Estimated by a model fitted to DFT

Pm-3m Na3OCl(100)/P-3m1 hafnium disulfide (0001) by estimated r²SCAN+rVV10 -> work per unit area to separate the interface into two free surfaces 0.5 J/m²